# ML estimates for materials that may not exist (not simulated directly)

Task: estimate the ML-r2SCAN result for the (001) surface of Mg4AuIn3 (P4/mmm).
Answer: surface energy σ 0.67 J m⁻²

Q: What does ML-r2SCAN give for the (010) facet of YTaN (#63)?
A: The surface energy σ is 1.50 J m⁻².